Properties predicted by machine learning for known or invented materials

We ran ML-r2SCAN+U on K2NaNb2FeO8 (space group C2/m) (remark: without LO-TO splitting) and found that its highest phonon wavenumber at q = 0 (without LO–TO splitting) is 903 cm-1.